Compound  Space group  Case  Method  Remark  Result
Li₂MgMo₂Ge₃N₈  P6₃/mmc  -  ML-r2SCAN+rVV10, quasi-harmonic to first order  -  average linear CTE at room temperature (r2SCAN) 6.8 ppm/°C
glassy ZrWAlB (atomic ratio Zr:W:Al:B = 42:8:7:43)  -  -  ML-r²SCAN  a learned potential made the glass  formation energy per atom -0.36 eV per atom
AgSbS2  Pnma  N on S's site  ML-HSE06  further charges may be stable  trap level E_t − E_v (0/−1) 0.17 eV
glassy Ta₂₄Mg₈O₆₈  -  -  ML-r2SCAN+rVV10  a learned potential made the glass  density (d) 7.11 g/cc
amorphous SiO₂/HfO₂ stack with an oxide layer whose cations are 75% titanium and 25% ytterbium  -  -  ML-r²SCAN  a learned potential made the glass; this method failed a lab check; the HfO2 is largely crystalline  ΔV_T -0.066 V
amorphous Si70Ba25Al5 oxynitride with 37% N  -  -  ML-r2SCAN+rVV10  a learned potential made the glass  density (d) 3.59 g/cc
InP/Cd₀.₀₆₂₅Mg₀.₉₃₇₅S₀.₆₈₇₅Se₀.₃₁₂₅ (substrate: Ge(110))  -  -  ML-HSE06+SOC  this method failed a lab check  conduction band lineup (Cd₀.₀₆₂₅Mg₀.₉₃₇₅S₀.₆₈₇₅Se₀.₃₁₂₅ measured from InP) 0.60 eV
InGaAs (In content 62.5%)/InAsP (P content 56.25%) (substrate: Ge(110))  -  -  ML-HSE06+SOC  this method failed a lab check  conduction band lineup (InAs₀.₄₃₇₅P₀.₅₆₂₅ measured from In₀.₆₂₅Ga₀.₃₇₅As) 0.07 eV
InCuSnGe₃S₇  P4₁22  -  ML-r2SCAN and r2SCAN+rVV10  -  static dielectric constant ε_0 27.8
ordered NiIn₀.₂Al₀.₈  P4/mmm  -  ML-r²SCAN  -  bulk modulus K 166 GPa
P63/mmc MoSe2(0001) on P42/mnm MgH2(100)  -  -  ML-r2SCAN+rVV10 with HSE06 band edges  -  valence band lineup (MoSe₂ measured from MgH₂) 1.79 eV
melt-quenched amorphous NiAlMoB (atomic ratio Ni:Al:Mo:B = 32:22:18:28)  -  -  ML-r²SCAN  a learned potential made the glass  density (d) 6.83 g/cc
Cs₄AuCl  R-3m  -  ML-vdW-DF3-opt2  -  predicted bandgap energy 0.00 eV
P-3m1 Co2AlSi2(11-20) on Ima2 Sr2In2O5(100)  -  -  ML-r2SCAN+rVV10 with HSE06 band edges  this method failed a lab check  electron Schottky barrier 0.72 eV
Ti₃Zn  P6₃/mmc  -  ML-r²SCAN  -  electrical resistivity at 300 K 68 μΩ cm
SrY₃Mg₆Pb₆  F-43m  -  ML-r²SCAN  -  formation energy from the elements -0.43 eV per atom
Mn₃W₅  P4₂/n  -  ML-r²SCAN  without LO-TO splitting  highest phonon wavenumber at q = 0 (without LO–TO splitting) 305 cm⁻¹
tetragonal FePt (001) on top of rhombohedral KHoS₂ (10-11)  -  -  ML-r2SCAN+rVV10 with HSE06 band edges  this method failed a lab check; 4f levels left out  electron Schottky barrier 0.96 eV
MgBe₄S₅  I-4  (110)-oriented surface, from the bulk band edges  ML-HSE06  -  valence band maximum below the vacuum level 6.94 eV
BeSn₂P₆  Pna2₁  (010)-oriented surface  an ML model of the study of adsorption in HSE06+D4 (starting from r2SCAN's structures)  -  H adsorption energy (HSE06+D4) -0.17 eV
monoclinic AlGa₃N₄ (010) [wurtzite (11-20)] with an orthorhombic Sr₃P₄ (110) overlayer  -  -  ML-r2SCAN+rVV10  this method failed a lab check  W_sep 1.06 J m-2
glassy SiTeSeS (atomic ratio Si:Te:Se:S = 41:12:23:24)  -  -  ML-HSE06  a learned potential made the glass  predicted E_g excluding tail states 2.63 eV
Pb₃MnO₄  P2₁3  (110)-oriented surface  ML-r²SCAN  -  valence band maximum below the vacuum level 4.30 eV
glassy GeSiSe (atomic ratio Ge:Si:Se = 14:83:3)  -  -  ML-r2SCAN+rVV10  a learned potential made the glass  formation energy per atom 0.18 eV per atom